Machine-learning estimates, not calculations

Compound; Space group; Case; Method; Result
InGaZnO4; P2/m; Li on In's site next to Sr on Zn's site, an ordered alloy; ML-HSE; Eb (energy cost of separating the pair) for EF at midgap 0.28 eV
corundum Al2O3; #167; aluminum-vacancy-assisted migration of aluminum-site antimony, singly negative; ML-r²SCAN; migration barrier 2.66 eV